Crystal & Symmetry & Functional & Remark & Result \\
\hline
La(111) on top of Ta-terminated Ta2N(10−11) & - & ML-r²SCAN+rVV10 & this method failed a lab check & ideal work of separation 3.25 J/m^2 \\
Td-WTe2/monolayer ZrNCl contact & - & ML-r²SCAN+rVV10 with HSE06 band edges & this method failed a lab check & Schottky barrier height for electrons 0.21 eV \\
Lu2Mo3O12 & Pbcn & ML-DFT-HSE06 & - & estimated VBM–CBM gap 5.52 eV \\
SrLaMg3Al3Ru2 & I4/mmm & ML-DFT-r2SCAN & - & bare plasma frequency ωpl 3.31 eV \\
amorphous Cr35La34Sr31 oxide & - & ML-DFT-r2SCAN & a learned potential made the glass & dielectric constant κ (static) 15.9 \\
R-3m CsICl2(01-12)/R-3m BaGeF6(10-10) interface & - & ML-r²SCAN+rVV10 with HSE06 band edges & - & valence band lineup (film measured from the substrate) 3.96 eV \\
HfSi/c-BN(110) Schottky contact & - & ML-DFT-r2SCAN & - & interface energy E_int 2.95 J/m^2 \\
non-crystalline Hf0.48Mg0.42Al0.1O0.897N0.422 & - & ML-r²SCAN with HSE06's shift & a learned potential made the glass; this method failed a lab check & estimated Tauc gap 3.86 eV \\